Please note that all values here are machine-learned estimates of the indicated method's results, not actual calculations or measurements. Some random noise has been added.

What does ML-estimated r2SCAN+rVV10 give for the relaxed film-substrate work of separation of Cu(001) in contact with NiSi(011) (MnP structure) across an interface containing F at 5.3 atoms per nm² (remark: this method has passed no lab check, and failed one on pairs that react)? 0.72 J/m².
ML-estimated r2SCAN+rVV10 puts the film-substrate work of separation (including relaxation, with the impurity remaining on the surface where it is more stable) for the interface between Cu(111) and rutile-type RuO2(100) containing 3.6e14 Mn atoms per square centimetre (remark: this method has passed no lab check, and failed one on pairs that react) at 2.0 J/m2.
The ML-estimated r2SCAN+rVV10 prediction for the work of separation (relaxed separated slabs minus the joined interface, per unit area, with the impurity on its preferred side) of the Bi(0001)/corundum-type Al2O3(0001) interface with 2.2 Ti atoms per square nanometre (remark: this method failed a lab check: a work of adhesion's change between two substrates) is 1.0 J/m2.
Checked the ML-estimated r2SCAN impurity-modified work of separation for Pb(111) on baddeleyite-type ZrO2(-111) with S at an areal density of 12.8 nm^-2 where the two meet (remark: not checked against measurements) and got 0.1 J/m².
For the separation energy per unit area (after relaxation, impurity kept on the side that minimizes the energy) of Ru(0001) on rock salt-type LiF(001) with Cl impurities at 1.2e15 cm⁻² between them (remark: not checked against measurements), ML-estimated r2SCAN yields about 0.1 J/m².
Q: What is the ML-estimated r2SCAN work of separation for an overlayer of W(110) on rock salt-type ZrN(001) with 6.0 atoms/nm² of Cr at the buried interface (remark: not checked against measurements)? A: 3.0 J/m2.
